Crystal	Symmetry	Functional	−ε′/ε″ (633 nm)
Ba3La2In7Ru	Cmmm	ML-r²SCAN	0.08
SnAg8	Immm	ML-r²SCAN	1.98
AlPdRh₂Sc₄	R3̄m	ML-r²SCAN	0.25
Rh₈IrNi₃Ga₃Al₉	C2/m	ML-r²SCAN	0.12
SnAg5Mg6	Cmmm	ML-r²SCAN	1.05
AlRh₂Pr₂	Immm	ML-r²SCAN	0.04
SnPd₃La₂Ge₄	P4̄m2	ML-r²SCAN	0.04
CoTi₄Si	P4/mcc	ML-r²SCAN	0.03
Ti₂Nb₂Si₃₃Mo₁₅	P3̄1m	ML-r²SCAN	0.03
SnAgZn₆Sr₄N₂	P3m1	ML-r²SCAN	0.08
PdIrNi₆	P4/mmm	ML-r²SCAN	0.62
TiAg₂Pd₆	P6̄2m	ML-r²SCAN	0.20
Al₃CuCa₄	Pmm2	ML-r²SCAN	0.72
Pt₆Ag₃Y₁₀La₅	I4/mcm	ML-r²SCAN	0.41
SrSc₄B₇Pd₁₂	R32	ML-r²SCAN	0.10
Au₂IrY₅	Pbam	ML-r²SCAN	0.19